Neural-network predictions (not simulated directly):

- CuGaF5 (C2/c): ML-DFT (r2SCAN) modulus of rigidity 36.0 GPa
- Zr$_{5}$H$_{8}$ClIN$_{2}$SeS (#2): ML-r2SCAN+rVV10 modulus of rigidity 22.7 GPa
- Au$_{2}$Fe$_{6}$Al$_{2}$Mn$_{3}$ (#69): ML-DFT (r2SCAN) modulus of rigidity 57 GPa
- Rb$_{3}$SbTe$_{4}$ (#62): ML-r2SCAN+rVV10 modulus of rigidity 6.3 GPa
- Au$_{3}$Sc$_{2}$Si$_{5}$ (#36): ML-DFT (r2SCAN) modulus of rigidity 40.6 GPa
- Ca7W4O19 (C2/m): ML-DFT (r2SCAN) modulus of rigidity 70 GPa
- Cr$_{4}$Zr$_{5}$B$_{4}$ (#5): ML-DFT (r2SCAN) modulus of rigidity 92 GPa
- AlSbTe$_{15}$S$_{6}$ (#11): ML-DFT (r2SCAN) modulus of rigidity 7.4 GPa